# Predictions of a model fitted to DFT for materials that may not exist (not calculations)

At the ML-r²SCAN level, trigonal Ca2MgSi3P6 (P-3m1, No. 164) shows an estimated band-gap energy of 0.67 eV.
According to ML-r²SCAN, ErGeSe (P4/nmm) (remark: 4f levels left out) has an estimated band-gap energy of 0.00 eV.
According to ML-r²SCAN, tetragonal YCoAs2 (P4/nmm, No. 129) has an estimated band-gap energy of 0.00 eV.
According to ML-r²SCAN, Na5Mg6B30W4C30 (P-31m) has an estimated band-gap energy of 0.00 eV.